Surrogate-model predictions for materials that may not exist (not calculations):

compound  symmetry  system  theory  remark  transition level above valence band (0/-1) [eV]
As2S3  P2_1/c  point defect O_As  ML-hybrid DFT (HSE06)  further charges may be stable  1.30
Sr6ZrO8  Fm-3m  point defect Nb_Zr  ML-hybrid DFT (HSE06)  further charges may be stable  5.01
Rb8Na3As5S14  I-42m  point defect V_Na  ML-r2SCAN with HSE06 band edges  further charges may be stable  0.92
SrO3  Aea2  point defect H_i  ML-hybrid DFT (HSE06)  further charges may be stable  1.06
MgO  P6_3mc  point defect V_O  ML-DD-RSH-CAM  further charges may be stable  7.53
YAl3N4  Cm  point defect Fe_Y  ML-hybrid DFT (HSE06)  further charges may be stable  2.53
ordered MgTe0.75S0.25  Pmn2_1  point defect Li_Mg  ML-r2SCAN+rVV10 with HSE06 band edges  further charges may be stable  0.86
BaMg2As2  Pm  point defect Li_Mg  ML-hybrid DFT (HSE06)  further charges may be stable  0.05
ZnAlAsTe  R3m  point defect Mg_Zn  ML-r2SCAN with HSE06 band edges  further charges may be stable  2.27
Ba2Ta2O7  Cmc21  interstitial H  ML-r2SCAN with HSE06 band edges  further charges may be stable  4.08
Ba2TiSi2O8  P4bm  point defect N_O  ML-DD-RSH-CAM  further charges may be stable  3.52
NdCo2BiO6  Aem2  Bi on Co's site  ML-hybrid DFT (HSE06)  further charges may be stable; 4f levels left out  2.23
Ni2SiO4 olivine  -  point defect Zn_Si  ML-hybrid DFT (HSE06)  further charges may be stable  1.03
Nd2Ge2O7  P2_1/c  point defect N_O  ML-r2SCAN with HSE06 band edges  further charges may be stable; 4f levels left out  2.28
Sr2NiWO6  P2_1/c  point defect O_i  ML-r2SCAN+rVV10 with HSE06 band edges  further charges may be stable  2.56
C22H18O8Zn  C2  N on O's site  ML-r2SCAN with HSE06 band edges  further charges may be stable  2.07
Cu2CdGeSe2S2  C2  point defect Sb_Ge  ML-r2SCAN with HSE06 band edges  further charges may be stable  1.13
SrLu2Si3O10  P-1  point defect V_O  ML-DD-RSH-CAM  further charges may be stable  8.25
Si  Fd-3m  point defect Ag_i  ML-r2SCAN with HSE06 band edges  further charges may be stable  1.28
Li4Ta3SbO12  R3  point defect W_Ta  ML-hybrid DFT (HSE06)  further charges may be stable  4.42
ZnGeAsP  Cc  C on As's site  ML-DD-RSH-CAM  further charges may be stable  0.01
NaCaF3  Pnma  point defect V_F  ML-hybrid DFT (HSE06)  further charges may be stable  8.43
Nd2Zr2O7  P-1  point defect V_O  ML-r2SCAN with HSE06 band edges  further charges may be stable; 4f levels left out  4.89
BaSiO3  R-3m  N on O's site  ML-hybrid DFT (HSE06)  further charges may be stable  1.67